# Estimates from a network trained on simulations (not calculations)

1. Ba5B4O10F2 (space group C2/c): ML-r2SCAN0 formation energy -3.21 eV per atom
2. Sr2InPtN (space group P4/mmm): ML-r2SCAN+rVV10 formation energy -0.67 eV per atom